# A fitted model's guesses for materials that may not exist (not simulated directly)

| Formula | Symmetry | Theory | Remark | Result |
|---|---|---|---|---|
| ScCuCdAs2 | P3m1 | ML-r²SCAN | - | conduction-band density-of-states effective mass 1.8 mₑ |
| Ru2BrCl3 | No. 5 | ML-r²SCAN+U+rVV10 | - | m*_DOS,h 5 mₑ |
| PrHfIr2 | No. 123 | ML-r²SCAN | probably metallic, and in good metals electrons carry most of the heat | theoretical minimum κ_L 0.57 W m⁻¹ K⁻¹ |
| Mg2FeIO6 | No. 1 | ML-r²SCAN+U shifted to the HSE06 gap | - | direct-transition absorption onset at α = 10 × 10⁴ cm⁻¹ 3.1 eV |